Ca2Ir2Ga3 [C2/m], (100) surface
functional: ML-RPBE
nitrogen adsorption energy calculated with the RPBE functional: 0.02 eV

ScFeAu2 [R-3m], (01-12) surface
functional: an ML model of the study of adsorption in HSE06+D4 (starting from r2SCAN's structures)
HSE06-D4 adsorption energy of OH: -1.57 eV

ZnNi42Ge17Te12Ir3 (211) [I4mm]
functional: ML-BEEF-vdW, on RPBE's structures
energy of adsorption E_ad of sulfur at the BEEF-vdW level: -1.12 eV

Te2Rh3P3 [Immm], (001) surface
functional: ML-BEEF-vdW, on RPBE's structures
CO adsorption energy (BEEF-vdW): -0.55 eV

LiNiIn2 (110) [Fm-3m]
functional: ML-RPBE
oxygen adsorption energy calculated with the RPBE functional: -0.20 eV

LiBiS2 (10-1) [C2/c]
functional: an ML model of the study of adsorption in HSE06+D4 (starting from r2SCAN+rVV10's structures)
adsorption energy ΔE_O calculated with HSE06+D4: 1.95 eV

ordered Cu2NiTe0.5Se0.5 (20-1) [Cm]
functional: ML-r2SCAN
energy of oxygen adsorption with the regularized-restored SCAN (r²SCAN) functional: 1.33 eV

TaRh5Zn4 (001) [P4/mmm]
functional: ML-RPBE
hydrogen adsorption energy calculated with the RPBE functional: -0.30 eV

LiSiSn2SbP3 [R3], (4-1-32) surface
functional: ML-r2SCAN
H2O adsorption energy using the regularized-restored SCAN (r²SCAN) functional: -0.83 eV

A15 W (221)
functional: ML-RPBE
hydrogen adsorption energy calculated with the RPBE functional: -0.76 eV

Mn2RuAlC (001) [P4/mmm]
functional: ML-RPBE
hydrogen adsorption energy calculated with the RPBE functional: -0.27 eV

Pm4Te5 (110) [I4/m]
functional: ML-r2SCAN
energy of sulfur adsorption with the regularized-restored SCAN (r²SCAN) functional: -1.55 eV

Pt2ZnAl (100) [I4/mmm]
functional: ML-RPBE
ΔE_ads(CO) at the RPBE level: -0.71 eV

Hf6V6Zn3C4 (001) [P4/nmm]
functional: an ML model of the study of adsorption in HSE06 (starting from r2SCAN's structures)
HSE06-calculated hydrogen adsorption energy ΔE_H: -0.63 eV

SiGa [P4/mmm], (101) surface
functional: ML-r2SCAN
energy of oxygen adsorption with the regularized-restored SCAN (r²SCAN) functional: -0.88 eV

Ga12Co5Cu2Ge5 (100) [Cmmm]
functional: an ML model of the study of adsorption in HSE06 (starting from r2SCAN's structures)
HSE06-calculated nitrogen adsorption energy ΔE_N: 0.55 eV

Er2RhSi3 (10-11) [P63/mmc]
functional: ML-BEEF-vdW, on RPBE's structures
energy of adsorption E_ad of nitrogen at the BEEF-vdW level: -1.02 eV

ErIr2Pt [P4/mmm], (110) surface
functional: an ML model of the study of adsorption in HSE06 (starting from r2SCAN's structures)
HSE06-calculated hydrogen adsorption energy ΔE_H: -1.06 eV

In7GaAs8 [F-43m], (110) surface
functional: ML-r2SCAN
energy of sulfur adsorption with the regularized-restored SCAN (r²SCAN) functional: -0.12 eV

TiO2 (110) [I4/m]
functional: an ML model of the study of adsorption in HSE06+D4 (starting from r2SCAN's structures)
HSE06-D4 adsorption energy of OH: 2.12 eV

Hf3Os3SiAs2 [P-62m], (11-21) surface
functional: ML-BEEF-vdW, on RPBE's structures
energy of adsorption E_ad of oxygen at the BEEF-vdW level: -1.94 eV

Ti6Si2O (110) [P42/mnm]
functional: ML-r2SCAN
energy of hydrogen adsorption with the regularized-restored SCAN (r²SCAN) functional: -1.33 eV

LiNb8O10 [I41/amd], (001) surface
functional: ML-RPBE
hydrogen adsorption energy calculated with the RPBE functional: -0.53 eV

Li2SrGe2 [I4/mmm], (112) surface
functional: ML-r2SCAN
OH adsorption energy using the regularized-restored SCAN (r²SCAN) functional: -1.68 eV

Pd16Si7 (110) [I-43m]
functional: ML-RPBE
carbon adsorption energy calculated with the RPBE functional: 3.27 eV

Mo8Hg2C7 (11-21) [P3m1]
functional: ML-RPBE
nitrogen adsorption energy calculated with the RPBE functional: -0.70 eV

NdRhFe [Pnma], (210) surface
functional: ML-r2SCAN
NH3 adsorption energy using the regularized-restored SCAN (r²SCAN) functional: -0.88 eV

DyAgSn (11-21) [P-62m]
functional: ML-BEEF-vdW, on RPBE's structures
energy of adsorption E_ad of oxygen at the BEEF-vdW level: -2.26 eV

Y2Ru3Ga [R-3m], (0001) surface
functional: ML-RPBE
carbon adsorption energy calculated with the RPBE functional: 1.00 eV

PuSn3 (111) [Pm-3m]
functional: an ML model of the study of adsorption in HSE06+D4 (starting from r2SCAN's structures)
adsorption energy ΔE_H calculated with HSE06+D4: 0.27 eV

Rh6CdIn5 (151) [Cmmm]
functional: ML-RPBE
hydrogen adsorption energy calculated with the RPBE functional: -0.36 eV

CuCo4V2Te12 (0001) [P-31m]
functional: ML-RPBE
ΔE_ads(CH3) at the RPBE level: 1.05 eV